Estimated by a model fitted to DFT

Within surrogate r2SCAN+rVV10, a film of cubic scandium dodecaboride (111) on cubic LaRh2(111) is found to have an interface separation energy of 4.5 J m⁻². a film of hexagonal Sc5Ge3(10-10) on cubic potassium magnesium fluoride (100) was studied in surrogate r2SCAN+rVV10 (remark: this method failed a lab check: work of separation), where its interface separation energy equals 0.9 J m⁻². rhodium(111)/C-ended Ti3AlC(001) was studied in surrogate r2SCAN+rVV10 (remark: this method has passed no lab check, and failed one on pairs that react), where its work of interfacial separation per unit area equals 4.7 J m⁻². a film of tungsten(111) [Im-3m] on cubic LaZn(110) was studied in surrogate r2SCAN+rVV10, where its interface separation energy equals 3.4 J m⁻².